{"compound": "K5AgSn9Te2MoIr", "space_group": "P-1", "method": "ML-HSE06", "high-frequency dielectric constant": 11}
{"compound": "Ca4Cu8SnRuO14", "space_group": "No. 127", "method": "ML-r²SCAN", "plasma frequency ω_p [eV]": 1.0}
{"compound": "amorphous Si53Sr31Sc11Ti5 oxynitride with 14% N", "method": "an ML model of a learned potential", "mass density (ρ) [g/cc]": 3.4}
{"compound": "AlAs(001) contacted by ScSi", "method": "ML-r²SCAN", "interfacial energy σ [J/m2]": 0.1}
{"compound": "interface of GaSb with Cd0.75Mg0.25S0.6875Se0.3125, (001) orientation, at the in-plane lattice constant of InP", "method": "ML-HSE06+SOC", "remark": "this method failed a lab check", "valence band offset E_v(GaSb) − E_v(Cd0.75Mg0.25S0.6875Se0.3125) [eV]": 2.2}
{"compound": "amorphous Zn15Si14Sb4Se67 (at.%)", "method": "ML-r2SCAN+rVV10", "remark": "a learned potential made the glass", "mass density (ρ) [g/cc]": 4.1}
{"compound": "W6Mn23", "space_group": "No. 1", "system": "(001)-oriented surface", "method": "ML-r²SCAN", "ΔE_H2O* (r2SCAN) [eV]": -0.8}
{"compound": "HoPtF7", "space_group": "No. 14", "method": "ML-r²SCAN", "effective mass of electrons [m₀]": 6}